{"compound": "Cr₃Ni₃AgTe₁₀", "space_group": "No. 47", "system": "(100) surface", "method": "ML-r2SCAN+rVV10", "work function Φ [eV]": 5.00}